Calculated results with some random noise added

[approximate HSE06] α-Al2O3, Ca_Al-N_O pair: binding energy (Fermi level at the conduction band's bottom) = -0.77 eV